We used a machine-learned model to estimate what the named method would give for every value below; these are not calculations or measurements. Some random noise has been added.

The ML-predicted HSE06 prediction for the pair binding energy (neutral charge states, negative if unbound) of the first-neighbour pair formed by one As atom in place of a host Zr atom and one Ag atom in place of a host Zr atom in ZrO2 is 3.8 eV.
The binding energy (drop in energy from two distant neutral defects to one neutral pair) that ML-predicted HSE06 assigns to the Na_i defect in the first coordination shell of the Al_i defect in zinc-blende BAs is about 1.4 eV.
Within the ML-predicted HSE06 approximation, the binding energy for the Ni interstitial adjacent to an extra Hf atom between lattice sites in GaAs (F-43m) (remark: all defects neutral) takes the value 1.18 eV.
The ML-predicted HSE06 data give the pair binding energy (energy of the isolated neutral defects minus that of the neutral pair) for bulk 2H-WSe2 with substitutional Zr on the W site sitting right next to one Ta atom in an interstitial position as 1.8 eV.
Result for the nearest-neighbour configuration of a single Y atom replacing Si and the Zn_i defect in orthorhombic Si2N2O, ML-predicted HSE06 level, pair binding strength (energy by which the neutral pair lies below its separate neutral constituents): about 5.7 eV.
At the ML-predicted HSE06 level, the neutral-pair binding energy (positive when the pair is more stable than its separate neutral parts) for a defect pair in GeO2 (P42/mnm) with B on the Ge sublattice next to the Na interstitial is 5.4 eV.
ML-predicted HSE06 | F occupying one O site in the first coordination shell of Cd substituting for Sn in SnO | neutral-pair binding energy | 0.92 eV
Modelling Mg occupying one Mo site directly beside the Ta-on-Mo substitution in monolayer MoSe2 with ML-predicted HSE06, one finds that the pair dissociation energy (energy needed to split the neutral pair into isolated neutral defects) is 0.56 eV.
What does ML-predicted HSE06 give for the binding energy (energy released when two neutral defects form a neutral pair) of monolayer MoSe2 containing an extra F atom on the monolayer and Y occupying one Mo site as nearest neighbours? 1.8 eV.
Note on an interstitial Na atom immediately neighbouring C on the Sn sublattice in SnO (P4/nmm) (remark: all defects neutral): defect-defect binding energy with ML-predicted HSE06 is 1.39 eV.
